Machine-learning estimates for known or invented materials (not first-principles results):

Calculations on orthorhombic AuY2Te [Cmcm, no. 63] with ML-r²SCAN+rVV10 yield an unscreened Drude ħω_p of 3.03 eV.

Calculations on amorphous Fe61B23P16 with ML-r²SCAN (remark: a learned potential made the glass) yield an average atomic coordination of 11.3.

With ML-r²SCAN, we obtain for tetragonal In6Ag2Ba [P4/mmm, no. 123] an ε2^inter(1 eV) of 58.

With ML-r²SCAN, we obtain for LiTaF6 [R-3m] a cohesive energy per atom of 5.30 eV per atom.